# Learned estimates of DFT results

We ran ML-DFT (r2SCAN) on orthorhombic SrTi2SnO6 (Amm2, No. 38) and found that its effective LO phonon energy ħω_LO is 69.0 meV.
When TiPdGe on AlGaN2(10-10) is calculated with ML-r2SCAN with HSE06 band edges (remark: this method failed a lab check), the Schottky barrier Φp is 2.62 eV.
When Pb2Cu6InAl (C2/m) is calculated with ML-DFT (r2SCAN), the volume-normalised absorption cross-section of a small spherical particle in water over 400–700 nm is 14.9 μm²/μm³.
When orthorhombic YAg4Si2 (Cmmm, No. 65) is calculated with ML-DFT (r2SCAN), the longitudinal acoustic velocity is 4.62 km s⁻¹.